Estimates, from a fitted model

ML-estimated band gap [electron volts]
Ag4N7O14Rb3 2.89
B5Li3MgS10 3.31
Na2Dy2P2S9 3.02
BaCuSe2O5.96N0.04 2.72
CuCl0.05I0.95 2.97
TaBr4.97Rb0.03 2.52
Cl8Hg3La2S2 3.78
Ba2PrRuS6 (#14) 1.07
Al1.7Ga0.3O3 7.98
Bi2ClInSe4 1.12
GaRbS4Si 3.94
NH18Si2Ga6AsCl2 4.45
In0.7B0.3P 1.56
Cl3FeK3O12Te 2.83
B2Mg3O11Sc2Sn 5.03
YbLa2ClO4 3.38